Formula; Method; Remark; Effective work function [eV]
amorphous Al2O3–CoAg interface, with 7 O/nm² at the interface; ML-r2SCAN; "a learned potential made the glass; this method failed a lab check"; 5.70
amorphous ZrO2–V3Sc interface; ML-r2SCAN; "a learned potential made the glass; this method failed a lab check"; 3.66
amorphous ZrO2–crystalline MoHf interface; ML-r2SCAN; "a learned potential made the glass; this method failed a lab check"; 3.61
largely disordered Sc3Ga on amorphous Al2O3 with 7 O/nm² between them; ML-r2SCAN; "a learned potential made the glass; this method failed a lab check"; 3.20